# Learned estimates of DFT results (not calculations)

compound, symmetry, functional, ε_s
B6O18RhSr6Y, R-3, ML-r²SCAN, 10
MnMoO6Se, P2_12_12, ML-PBEsol+U, 13
CaKO4P, P2_1, ML-r²SCAN, 8
Ga2KLaRb2S6, P1, ML-HSE, 10
Al5Nb3O12, Fddd, ML-r2SCAN and r2SCAN+rVV10, 13
F2LiO2V2, I4_1md, ML-r2SCAN+U and HSE06, 12
ordered YBiI4.5Cl1.5, I4/m, ML-r²SCAN, 10
manganese dihydrogen pyrophosphate (MnH2P2O7), C2/c, ML-r2SCAN+U and HSE06, 6.4